Task: estimate the ML-RPBE result for a (110)-oriented AlV6Ga3Sn2Au surface (Fm-3m, no. 225).
Answer: CO adsorption energy using the revised PBE functional of Hammer, Hansen and Nørskov -1.7 eV

Task: estimate the ML-RPBE result for a (11-20)-oriented ScRu3Sn2 surface (P-3m1, no. 164).
Answer: RPBE ΔE_ads(*S) -2.2 eV

Q: What does an ML model of the study of adsorption in HSE06 (starting from r2SCAN's structures) give for a (101)-oriented CuAg surface (P4/mmm, no. 123)?
A: The hydrogen adsorption energy calculated with the HSE06 hybrid functional is -0.1 eV.

Q: What does ML-RPBE give for a (111)-oriented cubic spinel CuRh2O4 surface?
A: The RPBE ΔE_ads(*O) is 1.2 eV.